Surrogate-model predictions

{"formula": "polar orthorhombic HfO2", "case": "nearest-neighbor pair of a K interstitial and a missing O atom", "xc": "ML-HSE06", "binding energy (positive if they attract) (between neutral defects) [eV]": 1.45}
{"formula": "4H-SiC", "sg": "P63mc", "case": "Mg_Si substitutional defect with Li at an interstitial site as its nearest neighbour", "xc": "ML-estimated HSE06", "binding energy (positive if they attract) (Mg_Si(-1) + Li_i(+1) → Mg_Si–Li_i(0)) [eV]": 1.16}
{"formula": "C", "sg": "Fd-3m", "case": "nearest-neighbor pair of a Zn_C substitution and an Al_C substitution", "xc": "surrogate HSE06", "binding energy (positive if they attract) (Al_C(0) + Zn_C(0) → Al_C–Zn_C(0)) [eV]": 3.99}
{"formula": "zinc-blende GaAs", "case": "As_Ga-Re_Ga complex", "xc": "surrogate HSE06", "pair binding energy for a Fermi level at mid-gap [eV]": 0.27}
{"formula": "α-Al2O3", "case": "first-neighbour pair formed by the K_Al substitutional defect and a single Be interstitial", "xc": "ML-estimated HSE06", "binding energy when E_F lies at the valence band's top [eV]": -0.34}
{"formula": "monoclinic ZrO2", "case": "B on Zr's site next to Nb on Zr's site", "xc": "ML-HSE06", "energy lowering upon pairing, B_Zr(0) + Nb_Zr(+1) → B_Zr–Nb_Zr(+1) [eV]": 0.28}
{"formula": "α-quartz SiO2", "case": "As_O-H_i complex", "xc": "surrogate HSE06", "neutral-state association energy [eV]": 4.63}
{"formula": "silicon", "case": "1NN complex of Li at an interstitial site with an interstitial H atom", "xc": "surrogate HSE06", "E_B (neutral) [eV]": 1.59}
{"formula": "HfZrO4", "sg": "Pc", "case": "single Sc atom replacing Hf as a nearest neighbour of the Cd_Zr substitutional defect, an ordered alloy", "xc": "ML-HSE06", "pair binding energy (Cd_Zr(0) + Sc_Hf(-1) → Cd_Zr–Sc_Hf(-1)) [eV]": 0.46}
{"formula": "wurtzite GaN", "sg": "P63mc", "case": "Ba_Ga-C_Ga pair", "xc": "estimated HSE06", "complex binding energy for total charge +2 [eV]": 1.39}
{"formula": "β-Ga2O3", "sg": "C2/m", "case": "interstitial Ni next to interstitial O", "xc": "ML-HSE06", "binding energy (positive if they attract) (Ni_i(+1) + O_i(-2) → Ni_i–O_i(-1)) [eV]": 1.5}
{"formula": "zinc-blende CdTe", "case": "antimony atom occupying a cadmium site paired with a missing tellurium atom", "xc": "ML-estimated HSE06", "defect-pair binding energy for Sb_Cd(+1) + v_Te(0) → Sb_Cd–v_Te(+1) [eV]": 0.61}
{"formula": "HfSiO4", "sg": "I41/amd", "case": "As on Si's site next to Ti on Hf's site", "xc": "estimated HSE06", "binding energy when E_F lies at the valence band's top [eV]": 0}